## ordered HgTe0.875Se0.125 (space group No. 216)
ML-r²SCAN+rVV10 results
ε_2 at 5 eV excluding the intraband (Drude) term: 7.13

## BaSr2In6Sn6 (space group Pbcm)
ML-r²SCAN results
ε_2 at 5 eV excluding the intraband (Drude) term: 3.72

## AlZnLaGe2 (space group No. 156)
ML-r²SCAN results
ε_2 at 5 eV excluding the intraband (Drude) term: 9.9

## ZnPt4V5 (space group No. 123)
ML-r²SCAN results
ε_2 at 5 eV excluding the intraband (Drude) term: 9.6

## Sr2Ti4AgPd3 (space group P-4m2)
ML-r²SCAN results
ε_2 at 5 eV excluding the intraband (Drude) term: 6.83

## Zn13Ag2 (space group No. 2)
ML-r²SCAN results
ε_2 at 5 eV excluding the intraband (Drude) term: 2.14

## NiY2As2 (space group No. 186)
ML-r²SCAN results
ε_2 at 5 eV excluding the intraband (Drude) term: 9.3

## Sc4Y5La (space group No. 123)
ML-r²SCAN results
ε_2 at 5 eV excluding the intraband (Drude) term: 4.01

## Al3AuRhNiY3 (space group No. 174)
ML-r²SCAN results
ε_2 at 5 eV excluding the intraband (Drude) term: 7.03

## Co2NiPt8 (space group C2/m)
ML-r²SCAN results
ε_2 at 5 eV excluding the intraband (Drude) term: 5.49

## Ru6Ag2Co10Al3Hf (space group No. 123)
ML-r²SCAN results
ε_2 at 5 eV excluding the intraband (Drude) term: 7.39

## Sn2ScLa2 (space group No. 187)
ML-r²SCAN results
ε_2 at 5 eV excluding the intraband (Drude) term: 8.49